Compound, Space group, System, Theory, Remark, Result
monoclinic Y6Bi2SSe3, "C2/m, No. 12", -, ML-r2SCAN+rVV10, -, unscreened intraband plasma energy 2.92 eV
orthorhombic Ba4SiGe, "Pnma, No. 62", "Ga_Si, in the growth that favours it most", ML-r2SCAN with HSE06 band edges, further charges may be stable, ΔE_f(q = +1) with the Fermi energy at the VBM 0.24 eV